{"formula": "Fe2LaPt4", "sg": "#123", "xc": "ML-r2SCAN", "free-carrier plasma frequency [eV]": 3.8}
{"formula": "Mg2ScAsPt4", "sg": "P63/mmc", "xc": "ML-r2SCAN", "free-carrier plasma frequency [eV]": 3.8}
{"formula": "P2ScZr", "sg": "#141", "xc": "ML-r2SCAN", "free-carrier plasma frequency [eV]": 4.9}
{"formula": "Nb2Ga3", "sg": "Fdd2", "xc": "ML-r2SCAN", "free-carrier plasma frequency [eV]": 3.4}
{"formula": "S8SnY3", "sg": "#166", "xc": "ML-r2SCAN", "free-carrier plasma frequency [eV]": 1.6}
{"formula": "CaPPd", "sg": "#194", "xc": "ML-r2SCAN", "free-carrier plasma frequency [eV]": 5.2}
{"formula": "Ca5Sc4Ga3Ni2", "sg": "P4/mmm", "xc": "ML-r2SCAN", "free-carrier plasma frequency [eV]": 2.3}
{"formula": "Ba2PtSi", "sg": "#79", "xc": "ML-r2SCAN", "free-carrier plasma frequency [eV]": 1.5}
{"formula": "Ag3ScSe13Ti6", "sg": "#109", "xc": "ML-r2SCAN", "free-carrier plasma frequency [eV]": 1.2}
{"formula": "NbPt14Ti", "sg": "#123", "xc": "ML-r2SCAN", "free-carrier plasma frequency [eV]": 4.4}
{"formula": "Ca3ScGa4", "sg": "P4/mmm", "xc": "ML-r2SCAN", "free-carrier plasma frequency [eV]": 5.0}
{"formula": "AlIrPtV", "sg": "#47", "xc": "ML-r2SCAN", "free-carrier plasma frequency [eV]": 4.1}
{"formula": "Ga2Mg2Sn3", "sg": "#206", "xc": "ML-r2SCAN", "free-carrier plasma frequency [eV]": 5.5}
{"formula": "Nb2Pd9Al", "sg": "P4/mmm", "xc": "ML-r2SCAN", "free-carrier plasma frequency [eV]": 2.5}
{"formula": "RhSb5Ti10", "sg": "#97", "xc": "ML-r2SCAN", "free-carrier plasma frequency [eV]": 1.9}
{"formula": "Ag2V7Zn22", "sg": "#141", "xc": "ML-r2SCAN", "free-carrier plasma frequency [eV]": 2.1}